Neural-network predictions for materials that may not exist.

We ran ML-r²SCAN on the (0001) surface plane of Zr4Nb5NiC5 (P-3m1) and found that its surface energy is 1.88 J/m².
When the (101) surface plane of Co2SiPt (I4/mmm) is calculated with an ML model of the study of adsorption in HSE06 (starting from r2SCAN's structures), the adsorption energy of O by HSE06 is 0.22 eV.
When Ca8Hf3Co3O20 (Pbca) is calculated with ML-HSE06, the static dielectric constant is 21.2.
We ran ML-r2SCAN+rVV10 with HSE06 band edges on single-layer WSe2 on an Ag(111) electrode (remark: this method failed a lab check) and found that its electron barrier is 0.53 eV.
We ran ML-r²SCAN on MgIr6Zn5 (Immm) and found that its plasma frequency is 6.87 eV.
When amorphous Si0.61B0.33P0.06O1.865 is calculated with ML-r2SCAN+rVV10 (remark: a learned potential made the glass), the density is 2.10 g/cm³.
When Fm-3m ZrO2(111) on P42/mnm CoF2(100) is calculated with ML-r2SCAN+rVV10 with HSE06 band edges, the valence offset (film less substrate) is -0.51 eV.
When AcVO4 (I4_1/amd) is calculated with ML-r2SCAN+U, with HSE06's ε∞, the static dielectric constant is 10.9.
We ran ML-r2SCAN+rVV10 on ZrCoBi(100) grown on Cu2HgSiTe4(001) (remark: this method failed a lab check) and found that its work of separation is 1.80 J/m².
We ran ML-r2SCAN with HSE06 band edges on a Ba/c-BN(001) stack (remark: this method failed a lab check) and found that its electron barrier is 3.19 eV.
We ran ML-r²SCAN on a-HfO2 with a CoIr metal gate (remark: a learned potential made the glass; this method failed a lab check) and found that its effective work function is 4.65 eV.
We ran ML-r2SCAN+rVV10 on Rb4BeAs2 (R-3m) (remark: without LO-TO splitting) and found that its highest zone-center phonon is 814 cm⁻¹.
We ran an ML model of a dielectric-dependent hybrid with spin–orbit coupling on the junction between PbTiO3 and BaZrO3 (substrate: SrTiO3(001)) (remark: this method failed a lab check) and found that its electron barrier from the first layer into the second is 1.44 eV.
When P-62m Pd2Si(10-10) on Pnma LaFeO3(100) is calculated with ML-r2SCAN+rVV10 with HSE06 band edges (remark: this method failed a lab check), the electron barrier is 1.19 eV.
When amorphous Ta0.79Ge0.13Ti0.08O2.395 is calculated with ML-r²SCAN (remark: a learned potential made the glass), the static dielectric constant is 17.3.
We ran ML-r2SCAN+rVV10 with HSE06 band edges on a substitutional W impurity at the Sb site in CsK2Sb (Fm-3m) (remark: further charges may be stable) and found that its transition level above valence band (+1/0) is 0.79 eV.